Read every value below as a machine-learned estimate of what the stated method would give, not as a calculation or measurement. Some random noise has been added.

For a substitutional boron atom at the interface of La (fcc) on SiGe(110) (remark: an idealized interface), the segregation energy per dopant atom expected from ML-estimated r²SCAN is -0.7 eV.
Question: For silicon occupying one Ge site at an interface site in the Zr2Si/Ge(111) stack (remark: an idealized interface), what is the energy of segregation (dopant at the optimal interface site minus dopant in the semiconductor) in ML-estimated r²SCAN? Answer: 0.1 eV.
ML-estimated r²SCAN puts the segregation energy (negative when the best interface site is more stable than a site inside the semiconductor) for a substitutional bismuth atom at the Pt/Si(110) interface (remark: an idealized interface) at -1.9 eV.
The value we adopt for the ML-estimated r²SCAN interfacial segregation energy (energy at the preferred interface site, taking the semiconductor interior as zero) of interstitial sodium sitting between the Lu3Si5 (AlB2 type with ordered vacancies) film and the Ge(001) surface (remark: an idealized interface) is -1.1 eV.
For a system consisting of interstitial platinum at the plane of contact between YIn3 (relaxed from COD 1539399) and Si(001) (remark: an idealized interface), the ML-estimated r²SCAN energy of segregation (dopant at the optimal interface site minus dopant in the semiconductor) is -3.19 eV.
The interface segregation energy (referenced to the dopant inside the semiconductor, negative if the best interface site attracts it) that ML-estimated r²SCAN assigns to Y2C (relaxed from COD 1531888) on Si(001) with an extra boron atom between lattice sites at the interface (remark: an idealized interface) is -4.22 eV.
In the ML-estimated r²SCAN description of Ti5Sn3 on Si(111) with the O_i defect at the interface (remark: an idealized interface), the segregation energy (energy change on moving the dopant from inside the semiconductor to its most stable interface site) is -0.63 eV.
Applied to an extra silver atom between lattice sites at the amorphous Nb2O5/Si(001) interface (remark: an idealized interface; a learned potential made the glass), ML-estimated r²SCAN gives the segregation energy (energy change on moving the dopant from inside the semiconductor to its most stable interface site) as about -2.2 eV.
With exchange and correlation described by ML-estimated r²SCAN, the segregation energy (negative when the best interface site is more stable than a site inside the semiconductor) for cobalt at an interstitial site at the Si(110) face beneath a layer of VN (remark: an idealized interface) is -0.86 eV.
Within ML-estimated r²SCAN, the segregation energy (negative when the best interface site is more stable than a site inside the semiconductor) for the tellurium-on-Si substitution at the plane of contact between RhSn and Si(111) (remark: an idealized interface) comes to -2.0 eV.
For a system consisting of a substitutional tellurium atom at the interface of Si(001) with an overlayer of YGa2 (relaxed from COD 1523117) (remark: an idealized interface), the ML-estimated r²SCAN interfacial segregation energy is -1.5 eV.
ML-estimated r²SCAN predicts the interfacial segregation energy for interstitial sulfur at the interface that Si(001) forms with amorphous Ga0.9Al0.1O1.5 (remark: an idealized interface; a learned potential made the glass) to be about -1.9 eV.
ML-estimated r²SCAN puts the best-site segregation energy (interface minus semiconductor interior) for Pb on Si(001) with manganese at an interstitial site at the interface (remark: an idealized interface) at -1.0 eV.
